Values estimated by a neural network for materials that may not exist (not simulated directly):

Formula, Symmetry, Case, Functional, Result
double perovskite Ba2LuSbO6, -, 300 K, ML-r2SCAN meta-GGA, isotopically pure lattice thermal conductivity 5.9 W/(m K)
La4VAg3Se2O8, P-1, at 300 K, ML-r2SCAN meta-GGA, isotopically pure lattice thermal conductivity 1.10 W/(m K)
Fe6Ge5O15, C222_1, 300 K, ML-r²SCAN+U, isotopically pure lattice thermal conductivity 4.1 W/(m K)
Ti2Fe2Te3Ru2Se9, P1, 300 K, ML-r²SCAN+U, isotopically pure lattice thermal conductivity 4.3 W/(m K)
Rb2SrBeH6, Cmc2_1, 300 K, ML-r2SCAN meta-GGA, isotopically pure lattice thermal conductivity 1.87 W/(m K)
CsSr2PuO5, Immm, temperature: 300, ML-r2SCAN meta-GGA, mean lattice thermal conductivity with one isotope of each element at 300 K by the Boltzmann equation in r2SCAN 3.12 W/(m K)
Ag3ScGeO5, Cm, -, ML-r2SCAN meta-GGA, mean lattice thermal conductivity with one isotope of each element at 300 K by the Boltzmann equation in r2SCAN 4.7 W/(m K)
Ba4TeSeS2, P2/m, 300 K, ML-r²SCAN+rVV10, isotopically pure lattice thermal conductivity 3.4 W/(m K)
La4Y2O9, P2_1/c, -, ML-r2SCAN meta-GGA, mean lattice thermal conductivity with one isotope of each element at 300 K by the Boltzmann equation in r2SCAN 1.89 W/(m K)
CdSiGe2As12S16, Pmn2_1, -, ML-r2SCAN meta-GGA, mean lattice thermal conductivity with one isotope of each element at 300 K by the Boltzmann equation in r2SCAN 0.87 W/(m K)
Mg12Zn2CdTe15, R3m, temperature: 300, ML-r²SCAN+rVV10, mean lattice thermal conductivity with one isotope of each element at 300 K by the Boltzmann equation in r2SCAN 6.8 W/(m K)
Ba2Ag2Se3, C2/m, -, ML-r²SCAN+rVV10, mean lattice thermal conductivity with one isotope of each element at 300 K by the Boltzmann equation in r2SCAN 0.68 W/(m K)